Calculated results with some random noise added

[approximate HSE] HfZrO4 (Pc), N on O's site next to Y on Hf's site, an ordered alloy (remark: N_O–Y_Hf(+1) is lower with its parts further apart): (1+/2+) CTL above the VBM = 1.96 eV
[approximate HSE] hafnium oxide (Pca2_1, no. 29), Ta_Hf–N_O: binding energy for (N_O-Ta_Hf)[3+] formed from N_O[2+] + Ta_Hf[1+] (positive means attraction) = 0.04 eV
[approximate HSE] wurtzite gallium nitride (P6_3mc, no. 186), F_i–C_N (remark: C_N–F_i(+1) can rearrange into a lower defect; the host may rearrange around C_N–F_i(+1); C_N–F_i can rearrange into a lower defect; F_i can rearrange into a lower defect): binding energy for (C_N-F_i)[1+] formed from C_N[0] + F_i[1+] (positive means attraction) = 1.97 eV
[approximate HSE] 4H-silicon carbide (P6_3mc, no. 186), H_i–P_Si: (0/2+) CTL below the CBM = 1.42 eV
[approximate HSE] 2H-aluminum nitride, Mg_Al–Ga_Al: (1-/0) CTL below the CBM = 5.13 eV
[approximate HSE] sapphire (alumina), Ge_Al–Ga_Al: binding energy for neutral defects (positive means attraction) = -0.56 eV
[approximate HSE] monoclinic zirconia, Ge_Zr–Ga_Zr: binding energy for (Ga_Zr-Ge_Zr)[1-] formed from Ga_Zr[1-] + Ge_Zr[0] (positive means attraction) = 0.18 eV
[approximate HSE] zinc-blende AlAs (F-43m), Te on As's site next to a vacancy of Al (remark: v_Al can rearrange into a lower defect): binding energy for (Te_As-V_Al)[0] formed from Te_As[1+] + V_Al[1-] (positive means attraction) = 1.2 eV